Estimated by a model fitted to DFT

| Compound | Theory | Remark | W_sep [J/m²] |
|---|---|---|---|
| Ga2AsP(001) [zincblende (100)]/monoclinic Al2O3(100) | ML-r2SCAN+rVV10 | - | 0.53 |
| P-6m2 MoC(10-10) on P21/c La2Si2O7(001) | ML-r2SCAN+rVV10 | this method failed a lab check: work of separation | 1.2 |
| Imm2 Cu2SnTe3(010) on Fm-3m Ag(110) | ML-r2SCAN+rVV10 | - | 0.99 |
| TbAs(100)/Cu2CdGeTe4(001) | ML-r2SCAN+rVV10 | this method failed a lab check: work of separation | 0.67 |
| P63/mmc Zr(10-11) on P63/mmc LiO(10-12) | ML-r2SCAN+rVV10 | this method failed a lab check: work of separation | 8.92 |
| YGa2(0001)/CuBSe2(110) | ML-r2SCAN+rVV10 | this method failed a lab check: work of separation | 1.89 |
| IrO2(110)/Y6WO12(01-12) | ML-r2SCAN+rVV10 | this method failed a lab check: work of separation | 1.93 |
| 1T'-MoTe2(001)/BAs(110) | ML-r2SCAN+rVV10 | this method failed a lab check: work of separation | 0.28 |
| P-3m1 Ti2O(10-10) on I4/mcm Hf2Si(211) | ML-r2SCAN+rVV10 | - | 4.25 |
| Pnma PdGe(011) on Fm-3m CaTe(100) | ML-r2SCAN+rVV10 | this method failed a lab check: work of separation | 0.64 |
| I4/mmm MoSi2(101) on Pnma PbBr2(101) | ML-r2SCAN+rVV10 | this method failed a lab check: work of separation | 0.7 |
| P-3m1 Sb2Te(0001) on P63/mmc Tc(10-10) | ML-r2SCAN+rVV10 | - | 2.33 |
| Pt2Ge(10-10)/TiS3(001) | ML-r2SCAN+rVV10 | this method failed a lab check: work of separation | 0.81 |
| TiSi2(001) (Cmcm)/CdF2(111) | ML-r2SCAN+rVV10 | this method failed a lab check: work of separation | 1.04 |
| YMg(111)/HfW2(111) | ML-r2SCAN+rVV10 | - | 4.29 |
| GaS(0001)/Sb2Te3(0001) | ML-r2SCAN+rVV10 | - | 0.21 |
| Nb4N5(001)/FeNi3(100) | ML-r2SCAN+rVV10 | - | 3.1 |
| Au(001) on Al2O3(11−20) (corundum structure) | ML-r2SCAN+rVV10 | this method failed a lab check: a work of adhesion's change between two substrates | 0.76 |
| AuSn4(010)/MgPd(110) | ML-r2SCAN+rVV10 | - | 1.59 |
| Nb5Se4(110)/BaI2(101) | ML-r2SCAN+rVV10 | this method failed a lab check: work of separation | 0.59 |
| FeNi3(100)/ferroelectric orthorhombic HfO2(110) | ML-r2SCAN+rVV10 | this method failed a lab check: work of separation | 2.15 |
| TmAu(110)/YPt3(111) | ML-r2SCAN+rVV10 | - | 3.34 |
| KErTe2(10-14)/Ag3PSe4(010) | ML-r2SCAN+rVV10 | - | 0.4 |
| Be(0001)–Y2O3(110) (bixbyite structure) interface | ML-r2SCAN+rVV10 | this method failed a lab check: a work of adhesion's change between two substrates | 1.52 |